Estimates for ideal, clean interfaces

Q: What does ML-predicted r2SCAN+rVV10 give for Fd-3m Ti2C(111) on P3121 IrGe4(0001)?
A: The interface separation energy is 4.39 J/m².

Q: What does ML-predicted r2SCAN+rVV10 give for P63/m Si3N4(11-20) with an Im-3m Na(100) overlayer (remark: this method failed a lab check: work of separation)?
A: The interface separation energy is 2.26 J/m².

Task: estimate the ML-predicted r2SCAN+rVV10 result for P6/mmm NbAu2(10-11) with a P42/mnm RuO2(100) overlayer.
Answer: interface separation energy 2.72 J/m²

Q: What does ML-predicted r2SCAN+rVV10 give for Pm-3m HoHg(100) with a P213 PdGa(100) overlayer?
A: The interface separation energy is 2.89 J/m².

Task: estimate the ML-predicted r2SCAN+rVV10 result for Pm-3n Nb3Ge(100) on I4/mmm Gd2BiO2(001).
Answer: interface separation energy 2.95 J/m²

Q: What does ML-predicted r2SCAN+rVV10 give for the sinoite-type Si2N2O(110)–CoAl(110) interface (remark: this method failed its lab check)?
A: The work of interfacial separation per unit area is 1.91 J/m².

Task: estimate the ML-predicted r2SCAN+rVV10 result for Fddd Sc2Te3(001) on F-43m GaAs(110).
Answer: interface separation energy 1.03 J/m²

Q: What does ML-predicted r2SCAN+rVV10 give for the Pd-terminated delafossite-type PdCoO2(0001)–Ti(0001) interface (remark: this method has passed no lab check, and failed one on pairs that react)?
A: The work of interfacial separation per unit area is 6.63 J/m².

Task: estimate the ML-predicted r2SCAN+rVV10 result for P63/mmc TaS2(0001) with a P4/mmm NbIr(110) overlayer.
Answer: interface separation energy 2.64 J/m²

Task: estimate the ML-predicted r2SCAN+rVV10 result for Im-3m Nb(100) with a P63/mmc Pt2Si3(10-10) overlayer.
Answer: interface separation energy 4.07 J/m²

Q: What does ML-predicted r2SCAN+rVV10 give for Fm-3m NiSi2(111) with a Pm-3m SrHg(110) overlayer?
A: The interface separation energy is 1.89 J/m².

Task: estimate the ML-predicted r2SCAN+rVV10 result for Fm-3m GeTe(110) on Fddd SrN6(011).
Answer: interface separation energy 0.38 J/m²